Machine-learning estimates, not calculations

formula & symmetry & system & functional & remark & result \\
\hline
α-aluminum(III) oxide & #167 & lithium-gallium pair (LiAl–GaO) & ML-HSE06 & shallow levels aren't counted & (+/-) charge transition level above the VBM 3.83 eV \\
SiC & P63mc & vanadium migration by the vacancy mechanism, 4H, on C's site, paired with a vacancy of C, charge +2 & surrogate r2SCAN & - & migration barrier 5.25 eV \\
wurtzite gallium mononitride & #186 & titanium-copper pair (TiGa–CuGa) & estimated HSE06 & - & binding energy of the complex ((Cu$_{Ga}$-Ti$_{Ga}$)[+] from Cu$_{Ga}$[0] + Ti$_{Ga}$[+], energy released on pairing) 0.21 eV \\
zinc-blende ZnS & F-43m & Cl on S's site next to Ti on Zn's site & ML-HSE06 & - & binding energy of the complex (neutral defects, energy released on pairing) 0.97 eV \\
HfZrO4 & Pc & Al on Zr's site next to W on Hf's site, an ordered alloy & ML-estimated HSE06 & - & binding energy of the complex ((Al$_{Zr}$-W$_{Hf}$)[-] from Al$_{Zr}$[-] + W$_{Hf}$[0], energy released on pairing) 0.09 eV \\
zincblende boron monoarsenide & #216 & silicon diffusing interstitially, q=-2 & ML-estimated HSE06 & - & migration barrier 1.58 eV \\
α-quartz silicon(IV) oxide & #154 & lithium-beryllium pair (Li$_{i}$–Be$_{Si}$) & ML-HSE06 & - & binding energy of the complex ((Be$_{Si}$-Li$_{i}$)[-] from Be$_{Si}$[2-] + Li$_{i}$[+], energy released on pairing) 3.12 eV \\
cuprite (red copper oxide) & - & carbon-germanium pair (C$_{i}$–Ge$_{Cu}$) & estimated HSE06 & - & binding energy of the complex ((Ge$_{Cu}$-C$_{i}$)[-] from Ge$_{Cu}$[0] + C$_{i}$[-], energy released on pairing) 1.59 eV \\
alpha-quartz GeO2 & P3121 & P on Ge's site next to S on O's site & surrogate HSE06 & - & binding energy of the complex ((P$_{Ge}$-S$_{O}$)[+] from P$_{Ge}$[+] + S$_{O}$[0], energy released on pairing) -0.08 eV \\
MgO & Fm-3m & Nb on Mg's site next to a vacancy of O & estimated HSE06 & - & binding energy of the complex (E$_{F}$ = E$_{v}$ + E$_{g}$/2, energy released on pairing) -0.05 eV \\
baddeleyite (zirconium(IV) oxide) & - & lanthanum-barium pair (LaZr–BaZr) & ML-HSE06 & - & binding energy of the complex ((Ba$_{Zr}$-La$_{Zr}$)[-] from Ba$_{Zr}$[0] + La$_{Zr}$[-], energy released on pairing) 0.48 eV \\
c-diindium trioxide & - & hydrogen-sulfur pair (H$_{i}$–S$_{O}$) & ML-HSE06 & - & binding energy of the complex (Fermi level at the host's own trapped hole's level, energy released on pairing) -1.63 eV \\
hafnium(IV) oxide & #29 & magnesium-indium pair (MgHf–InHf) & ML-estimated HSE06 & shallow levels aren't counted & (+/0) charge transition level above the VBM 0.64 eV \\
α-tin(II) oxide & #129 & hydrogen-magnesium pair (H$_{i}$–Mg$_{Sn}$) & estimated HSE06 & - & binding energy of the complex (E$_{F}$ = E$_{v}$ + E$_{g}$/2, energy released on pairing) 0.58 eV \\
zinc-blende SiGe & F-43m & F on Ge's site next to P on Ge's site, an ordered alloy & surrogate HSE06 & - & binding energy of the complex ((F$_{Ge}$-P$_{Ge}$)[-] from F$_{Ge}$[-] + P$_{Ge}$[+] + e⁻, energy released on pairing) 0.99 eV \\
wurtzite aluminium nitride & - & aluminum-tungsten pair (Al$_{i}$–W$_{Al}$) & ML-predicted HSE06 & shallow levels aren't counted & (0/-) charge transition level below the CBM 0.48 eV \\
diamond cubic elemental silicon & #227 & sodium-hydrogen pair (Na$_{i}$–H$_{i}$) & surrogate HSE06 & shallow levels aren't counted & (2+/0) charge transition level above the VBM 0.14 eV \\
ZnTe & F-43m & As migration by the interstitial mechanism, zinc-blende, charge +3 & ML-HSE06 & - & migration barrier 1.06 eV \\
hexagonal lanthanum sesquioxide & #164 & silicon diffusing interstitially, q=+2 & estimated r2SCAN & - & migration barrier 1.44 eV \\
CuAu-I ordered InGaAs$_{2}$ & #115 & nickel-zinc pair (Ni$_{i}$–Zn$_{Ga}$), ordered alloy phase & surrogate HSE06 & - & binding energy of the complex ((Zn$_{Ga}$-Ni$_{i}$)[0] from Zn$_{Ga}$[-] + Ni$_{i}$[+], energy released on pairing) 0.49 eV \\
h-BN & P63/mmc & B on N's site next to Sn on B's site & estimated HSE06 & shallow levels aren't counted & (0/-) charge transition level below the CBM 2.37 eV \\
zincblende indium monophosphide & - & silicon-arsenic pair (SiIn–AsIn) & ML-predicted HSE06 & shallow levels aren't counted & (3+/2+) charge transition level above the VBM 0.31 eV \\
Si2N2O & Cmc21 & Cl on N's site next to Mg on Si's site & ML-estimated HSE06 & shallow levels aren't counted & (0/2-) charge transition level above the VBM 4.92 eV \\
fcc elemental rhodium & #225 & helium diffusing interstitially & ML-predicted r2SCAN & - & migration barrier 0.4 eV \\